Machine-learning estimates, not calculations

| formula | symmetry | system | functional | remark | result |
|---|---|---|---|---|---|
| HfSiO4 | I41/amd | N on O's site next to interstitial Be | estimated hybrid DFT (HSE06) | - | binding energy E_b (neutral pair from neutral constituents, energy released on pairing) 2.87 eV |
| Si2N2O | Cmc21 | O on N's site next to interstitial Ni | estimated hybrid DFT (HSE06) | - | binding energy E_b (O_N⁰ + Niᵢ⁰ ⇌ (O_N–Niᵢ)⁰, energy released on pairing) 1.11 eV |
| rock-salt MgO | - | K_Mg-Li_Mg complex | surrogate hybrid DFT (HSE06) | - | binding energy E_b (K_Mg⁰ + Li_Mg⁻ ⇌ (K_Mg–Li_Mg)⁻, energy released on pairing) 0.69 eV |
| Al₂O₃ | R3̄c, rhombohedral | selenium–vacancy pair moving on the oxygen sublattice, corundum, +2 charge state | ML-predicted DFT (r2SCAN) | - | migration barrier 2.65 eV |
| rutile GeO₂ | - | P_Ge-Cᵢ complex | estimated hybrid DFT (HSE06) | shallow levels aren't counted | ε(5+/3+) − E_v 0.8 eV |
| Y₃Al₅O₁₂ | Ia3̄d, cubic | interstitial cobalt (Coᵢ) diffusion, garnet, +2 charge state | ML-predicted DFT (r2SCAN) | - | migration barrier 0.73 eV |
| alpha-quartz SiO₂ | P3₂21, trigonal | Ge_Si-Cᵢ complex | ML-hybrid DFT (HSE06) | - | binding energy E_b (Ge_Si⁰ + Cᵢ²⁻ ⇌ (Ge_Si–Cᵢ)²⁻, energy released on pairing) 0.98 eV |
| GaSb | F-43m | Sr migration by the vacancy mechanism, zinc-blende, on Ga's site, paired with a vacancy of Ga, charge -4 | surrogate hybrid DFT (HSE06) | - | migration barrier 2.27 eV |